Estimates from a network trained on simulations for possibly hypothetical materials (not first-principles results)

When Sc4IrPd2 [R-3m] is calculated with ML-r²SCAN, the imaginary part of the interband dielectric function at 0.75 eV is 40.1.
When Y12Ga6NiC4 [Pmn21] is calculated with ML-r²SCAN, the r.m.s. Fermi speed is 2.10 ×10⁵ m/s.